These calculated values have been blurred a little, so none is exact

crystal, space group, case, theory, remark, result
alpha-Al2O3, -, 1NN complex of one C atom in place of a host Al atom with substitutional C on the O site, approximate HSE06, a level of C_Al–C_O may be missing, -1/-3 charge-state transition energy above the VBM 5.72 eV
HfZrO4, Pc, "vacancy on the Hf sublattice with Si at a site normally held by Hf as its nearest neighbour, an ordered alloy", approximate HSE06, the host may rearrange around Si_Hf–v_Hf(-1); Si_Hf–v_Hf(-4) may not be converged, location of ε(-1/-4) above the valence band edge 2 eV